Formula  Symmetry  Case  Functional  Remark  Result
AgCuCdGeTe₄  I4̄  lithium incorporated on the cadmium sublattice (Li_Cd)  ML-r2SCAN+rVV10 with HSE06 band edges  further charges may be stable  Ec − ε(0/-) 0.48 eV
MgSc2Se4  Fd-3m  interstitial H, in the growth that favours it most  ML-r2SCAN with HSE06 band edges  further charges may be stable  ΔEf(q = -1) with the Fermi energy at the VBM 3.58 eV
NbP₄PtO₁₂  Pmm2  -  ML-r2SCAN+U and HSE06  -  total IR intensity 17034 km/mol
SrZnCrO3F  I4/mmm  -  ML-r2SCAN+U  -  Debye temperature 474 K
TlMgAlF6  Imma  -  ML-r2SCAN meta-GGA  -  E_coh with spin-orbit coupling 4.77 eV/atom
BaAu₂Hf₂  Pnma  -  ML-r2SCAN meta-GGA  -  ε″ (interband, 5 eV) 6.79
barium sulfate (BaSO₄)  Cmcm  -  ML-r2SCAN meta-GGA  -  stiffness coefficient c11 94 GPa
BiGaTeBr₄  I4̄  -  ML-r2SCAN+rVV10  -  energy offset between the first and second valence bands 0.002 eV
Zn₂VO₃(AsO₄)  Cm  -  ML-r2SCAN meta-GGA  -  largest gap in the phonon spectrum 125 cm-1
NaLiMg2Sb2  Pnma  -  ML-r2SCAN+rVV10 shifted to the HSE06 gap  -  direct-transition absorption coefficient α(589 nm) 0.8 per μm
ordered MgSn₀.₅Si₀.₅P₂  I4̄  -  ML-r2SCAN meta-GGA  -  zero-point vibrational energy (ZPVE) 49.0 meV per atom
ordered MgSn₀.₅Si₀.₅As₂  I4̄  vanadium incorporated on the tin sublattice  ML-r2SCAN+rVV10 with HSE06 band edges  further charges may be stable  Ec − ε(0/-) 1.19 eV